compound; space group; system; functional; remark; result
C14H13N5OMn; P-1; neutral C vacancy, C-rich; ML-r2SCAN+rVV10; -; formation enthalpy 0.16 eV
amorphous Si45Co39Ni16 oxide; -; -; ML-r2SCAN+rVV10; a learned potential made the glass; elastic modulus (E) 72 GPa
Ba0.5Pb0.5SnO3/AgTa0.5Nb0.5O3 on SrTiO3(001); -; -; an ML model of a dielectric-dependent hybrid + SOC; this method failed a lab check; VBO (Ba₀.₅Pb₀.₅SnO₃ relative to AgTa₀.₅Nb₀.₅O₃) -0.43 eV
amorphous SbSe (atomic ratio Sb:Se = 28:72); -; -; an ML model of a learned potential; -; mass density ρm 5.04 g/cm^3
NdCd(110) deposited on CaF₂(110); -; -; ML-r2SCAN+rVV10; this method failed a lab check; work of separation W_sep 0.94 J/m²
TaSiN₃; P2₁/c; -; ML-DD-r2SCANH with spin-orbit coupling; -; predicted band-gap energy 2.75 eV
amorphous Si–B–K–O (17.3 at.% Si, 15 at.% B, 7.1 at.% K and 60.6 at.% O); -; -; ML-DFT (r2SCAN); a learned potential made the glass; static dielectric constant ε0 4.79
Li(110) on CaTiO3(100) (orthorhombic perovskite structure); -; -; ML-r2SCAN+rVV10 with HSE06 band edges; -; n-type Schottky barrier -0.06 eV
In₂CuVO₅; P2₁/m; -; ML-r2SCAN+U; -; modulus of rigidity 51 GPa
BeAl₄S₇(111̄) surface; Cc; -; ML-r2SCAN+D4; -; ionization potential (IP) 6.61 eV
amorphous Si–Mg–O (30.1 at.% Si, 4.9 at.% Mg and 65 at.% O); -; -; ML-hybrid DFT (HSE06); a learned potential made the glass; predicted band gap Eg including band-tail states 5.79 eV
ZnAlRhO4; P4122; -; ML-DFT (r2SCAN); -; hole mass 3.9 m₀
amorphous La–Ba–Hf–O (32.9 at.% La, 4 at.% Ba, 3.2 at.% Hf and 59.8 at.% O); -; -; ML-r2SCAN+rVV10; a learned potential made the glass; elastic modulus (E) 73 GPa
junction between β-Al₁.₂₅In₀.₅Ga₀.₂₅O₃ and β-Al₀.₂₅In₀.₂₅Ga₁.₅O₃ (substrate: β-In₀.₂₅Ga₁.₇₅O₃(001)); -; -; an ML model of a dielectric-dependent hybrid + SOC; this method failed a lab check; VBO (β-Al₁.₂₅In₀.₅Ga₀.₂₅O₃ relative to β-Al₀.₂₅In₀.₂₅Ga₁.₅O₃) -0.19 eV
OsAs₂(101) contacted by MnIr(110); -; -; ML-r2SCAN+rVV10 with HSE06 band edges; this method failed a lab check; n-type Schottky barrier 0.63 eV
ScSb3O6; P21; Sb migration by the vacancy mechanism, charge: 3, path: the easiest; ML-HSE06 on a learned potential's paths; -; E_mig 1.16 eV
Ga₈P₈I₃Cl₃; C2/m; -; ML-hybrid DFT (HSE06); -; predicted band-gap energy 1.86 eV
MgScCoSnO₆; P1̄; -; ML-r2SCAN+U; -; hole mass 6.3 m₀
TiN(001) bonded to TiSi₂(001) (C54 structure); -; -; ML-r2SCAN+rVV10; this method failed a lab check; work of separation W_sep 1.91 J/m²
amorphous Si–La–Ti–O (18.9 at.% Si, 14.3 at.% La, 2.5 at.% Ti and 64.3 at.% O); -; -; ML-r2SCAN+rVV10; a learned potential made the glass; formation energy relative to the pure elements -3.36 eV per atom
magnesium orthotitanate(041) surface; Pbam; from the bulk band edges; ML-r2SCAN+U; -; ionization potential (IP) 6.40 eV
Mg₅AgIn₂Ga₂; P4/mbm; -; ML-DFT (r2SCAN); -; room-temperature resistivity 17.9 μΩ cm
amorphous Y55As45 oxynitride with 24% N; -; -; ML-DFT (r2SCAN); a learned potential made the glass; energy of formation (E_form) -2.53 eV per atom
AgLuMo₄O₁₄; Fmm2; -; ML-DFT (r2SCAN); -; effective mass of electrons 2.76 m₀